| Formula | Symmetry | Functional | Intrinsic resistivity at 300 K [micro-ohm cm] |
|---|---|---|---|
| Co3Cd4Sn3 | Im-3m | ML-r2SCAN meta-GGA | 41.7 |
| YbSn2 | P63/mmc | ML-PBEsol + SOC | 30.5 |
| SrNi2Sn | Pmmn | ML-r2SCAN meta-GGA | 15.4 |
| MnGa3 | Im-3 | ML-PBEsol + SOC | 67 |
| Ti2PtCu | R-3m | ML-r2SCAN meta-GGA | 37.1 |
| In3Co3SiPt9 | Cmcm | ML-r2SCAN meta-GGA | 27.3 |
| SmRu3Se2 | P6/mmm | ML-r2SCAN meta-GGA | 69 |
| ScCrGe2 | Pbam | ML-r2SCAN meta-GGA | 106 |
| Cs3Mg3Nb3C25 | Amm2 | ML-r2SCAN meta-GGA | 18.5 |
| VHf3Be4Ge4 | P-3m1 | ML-r2SCAN meta-GGA | 25.2 |
| Ti2Ni2SbIr | Cmce | ML-DFT (PBEsol) | 83 |
| ordered DyHf0.75Zr0.25Al2Rh | I4mm | ML-r2SCAN meta-GGA | 58 |